Estimates from a network trained on simulations (not simulated directly):

We ran ML-RPBE on In2Ca3P4 (13-1) (C2/c) and found that its energy of nitrogen adsorption with the revised Perdew–Burke–Ernzerhof (RPBE) functional is 0.77 eV.
We ran an ML model of the study of adsorption in HSE06+D4 (starting from r2SCAN+rVV10's structures) on the (100) surface of SnGe2 (P42/ncm) and found that its H adsorption energy (HSE06+D4) is -0.23 eV.
We ran ML-r2SCAN on Au8Sr2MgSb3 (001) (C2/m) and found that its ΔE_ads(COOH) at the r²SCAN level is -0.85 eV.
When the (102) surface of LaRhGeO (P4/nmm) is calculated with ML-RPBE, the energy of hydrogen adsorption with the revised Perdew–Burke–Ernzerhof (RPBE) functional is -0.22 eV.
We ran an ML model of the study of adsorption in HSE06+D4 (starting from r2SCAN's structures) on In2TeSe (103) (P4mm) and found that its H adsorption energy (HSE06+D4) is 0.28 eV.
We ran an ML model of the study of adsorption in HSE06+D4 (starting from r2SCAN's structures) on PbTiO4 (010) (Cmmm) and found that its H adsorption energy (HSE06+D4) is -1.57 eV.
When RhIr2Bi4ZnMnHf (10-10) (P-6m2) is calculated with an ML model of the study of adsorption in HSE06 (starting from r2SCAN's structures), the H adsorption energy (HSE06) is -0.67 eV.
We ran an ML model of the study of adsorption in HSE06 (starting from r2SCAN's structures) on Al2Rh3Si4 (001) (P4mm) and found that its O adsorption energy (HSE06) is -0.91 eV.
We ran ML-RPBE on CrO3 (100) (Pnma) and found that its E_ads of CO (RPBE) is 0.01 eV.
We ran ML-RPBE on MoNi6MgP2 (131) (C2/m) and found that its E_ads of COOH (RPBE) is -1.17 eV.
We ran ML-r2SCAN on TiIr2O6 (311) (Pbcn) and found that its ΔE_ads(CO) at the r²SCAN level is -2.49 eV.
When the (100) surface of SmGaO3 (Pnma) is calculated with an ML model of the study of adsorption in HSE06 (starting from r2SCAN's structures), the HSE06 adsorption energy of CO is -0.39 eV.
We ran ML-RPBE on CdCo2NbP3 (011) (Amm2) and found that its energy of oxygen adsorption with the revised Perdew–Burke–Ernzerhof (RPBE) functional is -0.30 eV.
When UIBr3 (010) (Immm) is calculated with ML-BEEF-vdW, on RPBE's structures, the BEEF-vdW adsorption energy of CO is -0.04 eV.
When Ta2Sr3Si2 (001) (Immm) is calculated with ML-RPBE, the energy of hydrogen adsorption with the revised Perdew–Burke–Ernzerhof (RPBE) functional is -0.46 eV.
We ran ML-r2SCAN on NpBa6Se8 (11-1) (C2/m) and found that its H adsorption energy (r2SCAN) is 0.34 eV.
We ran ML-BEEF-vdW, on RPBE's structures on the (001) surface of Cu2AuBe2 (I4/mmm) and found that its BEEF-vdW adsorption energy of OOH is 3.37 eV.
We ran ML-r2SCAN on Ru3CoSr2B4 (001) (P-4m2) and found that its H adsorption energy (r2SCAN) is -0.58 eV.
We ran an ML model of the study of adsorption in HSE06 (starting from r2SCAN's structures) on Pt2Ca5ICl (112) (I4/mcm) and found that its S adsorption energy (HSE06) is -2.51 eV.
When the (111) surface of Pt3Rh2Al (Fd-3m) is calculated with an ML model of the study of adsorption in HSE06 (starting from r2SCAN+rVV10's structures), the H adsorption energy (HSE06) is -0.73 eV.
We ran an ML model of the study of adsorption in HSE06+D4 (starting from r2SCAN's structures) on TiHf3 (20-21) (P63/mmc) and found that its H adsorption energy (HSE06+D4) is -1.34 eV.
We ran ML-r2SCAN on Cr2SiS (010) (Cmcm) and found that its F adsorption energy (r2SCAN) is -0.17 eV.
We ran ML-r2SCAN on Ru8Ni (411) (I4/mmm) and found that its ΔE_ads(NH3) at the r²SCAN level is -1.04 eV.
When IrRa2S5 (001) (Pnma) is calculated with an ML model of the study of adsorption in HSE06 (starting from r2SCAN+rVV10's structures), the S adsorption energy (HSE06) is 0.42 eV.
We ran an ML model of the study of adsorption in HSE06+D4 (starting from r2SCAN's structures) on the (11-21) surface of Fe4Ge6Te5Au (P-62m) and found that its O adsorption energy (HSE06+D4) is 0.35 eV.
When Pt2Rh2Ba2P3 (112) (I-4m2) is calculated with ML-BEEF-vdW, on RPBE's structures, the H adsorption energy (BEEF-vdW) is -0.29 eV.
When TlNi3Se (11-22) (P63/mcm) is calculated with an ML model of the study of adsorption in HSE06 (starting from r2SCAN's structures), the HSE06 adsorption energy of CO is -1.86 eV.
We ran an ML model of the study of adsorption in HSE06+D4 (starting from r2SCAN's structures) on SnPd8Te2 (001) (C2/m) and found that its E_ads of CH3 (HSE06+D4) is 0.92 eV.
We ran ML-RPBE on Pt5Se4 (101) (P42/nmc) and found that its energy of hydrogen adsorption with the revised Perdew–Burke–Ernzerhof (RPBE) functional is -0.08 eV.
When In3FeSc4 (112) (P4/mmm) is calculated with an ML model of the study of adsorption in HSE06 (starting from r2SCAN's structures), the H adsorption energy (HSE06) is -1.13 eV.
We ran ML-RPBE on Pd3Tb3C8 (010) (Cmcm) and found that its energy of hydrogen adsorption with the revised Perdew–Burke–Ernzerhof (RPBE) functional is -0.07 eV.
We ran an ML model of the study of adsorption in HSE06 (starting from r2SCAN's structures) on Cd2TeSe (112) (P-4m2) and found that its H adsorption energy (HSE06) is 1.38 eV.